Rough figures, taken from calculations and perturbed at random.

Property: Eb (Fermi level at the host's own trapped hole's level, positive means attraction); system: Mg on Hf's site next to Ti on Hf's site in monoclinic HfO2 (P21/c) (remark: the host may rearrange around Mg_Hf(+2)); approximate DFT-HSE06 value: about -0.30 eV.
If approximate DFT-HSE06 is used for interstitial Li diffusion in α-quartz SiO2 (#154, charge state +1), the resulting migration barrier along [0 0 1] is about 0.25 eV.
The approximate DFT-HSE06 number for the segregation energy from bulk GaN of Sc replacing Ga or In at the interface of In0.25Ga0.75N grown on GaN(0001) (incorporated dose: 2.85x10^14 at/cm2) (remark: a nearly equal site gives another shift) is about 0.0 eV.
When interstitial Ni diffusion in ordered zinc-blende In0.5Ga0.5As (#115, charge state 0) is treated with approximate DFT-r2SCAN, the 3D migration barrier is 0.71 eV.
The approximate DFT-HSE06 result for the metastable Ec − ε(0/−1) of Al on Hf's site next to Al on Hf's site in HfO2 (Pca21) (remark: the host may rearrange around Al_Hf–Al_Hf(0)) is about 3.97 eV.
The approximate DFT-HSE06 functional places the Eb (neutral defects, positive means attraction) for the vacancy–Ga complex (VMg–GaMg) in rock-salt MgO at about 5.81 eV.
Entry for the Mg–Al complex (MgZn–AlZn) in wurtzite ZnO: approximate DFT-HSE06 Eb (neutral defects, positive means attraction) = about 0.43 eV.
Within approximate HSE06 with spin–orbit coupling, the electron barrier from GaAs into In0.875Al0.125P for the GaAs/Al0.125In0.875P heterojunction, pseudomorphic on GaAs(110) comes to about -0.11 eV.
Checked the approximate HSE06 with spin–orbit coupling ΦBn shift for As in a void of the film (site 1, with 4 Ti and 3 Si as neighbours) at a contact of amorphous Ti0.50Si0.50 on Si, sample 23 and got -0.08 eV.
The table lists the approximate DFT-r2SCAN Gibbs energy of GB segregation for zinc in platinum at 650 K as 0.00 eV.
For In_Ge or In_Si at the Si0.5Ge0.5/Si(001) interface (incorporated dose: 1.69x10^14 at/cm2) (remark: the alloy is an ordered stand-in), the approximate DFT-r2SCAN segregation energy from bulk Si0.5Ge0.5 is about 0.05 eV.
The work per unit area to rigidly separate the interface obtained with approximate r2SCAN+rVV10 for the single-layer h-BN/Mo(100) interface is about 1.38 J/m2.
Entry for the H–H complex (H_i–H_i) in rhombohedral AlLaO3 (#167): approximate DFT-r2SCAN Eb (H_i^• + H_i^• ⇌ (H_i–H_i)^••, positive means attraction) = about -0.07 eV.
